Hf(0001) on CaWO4(001) (scheelite structure) by ML-r2SCAN+rVV10 with HSE06 band edges → electron barrier 1.00 eV